Surrogate-model predictions for known or invented materials

Hf6MgC (P-1) by ML-r²SCAN → Q_LSP (−ε′/ε″) at 633 nm 0.03
Mg5Ni6As7Pd3 (P-6) by ML-r²SCAN → reflectance (λ = 450 nm) 41.9 %
Sn2Pd5Cr (Pbam) by ML-r²SCAN → density of states at the Fermi level 0.451 per eV per atom
YFe2SbC (Cmcm) by ML-r²SCAN → elastic modulus c12 68 GPa
CaAs (P-62m) by ML-r2SCAN+rVV10 → mass per unit volume 3.66 g cm⁻³
Cd2SiTe4 (I-42m) by ML-r2SCAN+rVV10 → frequency of the uppermost LO branch as q → 0 359 cm⁻¹
ThLi2F6 (P321) by ML-r²SCAN → ΣI_IR 2851 km/mol
GaCu2LiS4 (I-42m) by ML-r²SCAN → average elastic wave velocity v_m 2.53 km/s
TiMgNiO4 (P4322) by ML-r2SCAN+U → net magnetization 0.000 μ_B/atom
WScN3 (Ama2) by ML-r²SCAN → highest figure of merit for piezoelectric energy harvesting 3.24 GPa
ScSr2F8 (C2/m), (20-3) surface by ML-r²SCAN → height of occupied surface states above the valence-band maximum (VBM) 0.228 eV
Mn2SiAl (P4mm) by ML-r²SCAN → transport spin polarisation 5 %
Al5Zn6As (Immm) by ML-r²SCAN → real dielectric function ε_1(633 nm) -30.6
Zn7Mg24BaSe32 (P-43m) by ML-r2SCANh → volume per atom 25.9 Å^3/atom
Zn3Au2Rh2 (R-3m) by ML-r²SCAN → imaginary part of the dielectric constant due to interband transitions at 2 eV 17.9
Cd2TeSe (R3m) by ML-GW (G₀W₀@r2SCAN) → estimated smallest same-k valence-to-conduction gap with SOC 1.09 eV